Machine-learning estimates for materials that may not exist (not first-principles results):

Formula, Symmetry, Functional, Electronic polarisability [Å³ per formula unit]
LiInBi4O8, F-43m, ML-HSE06 hybrid DFT, 30.7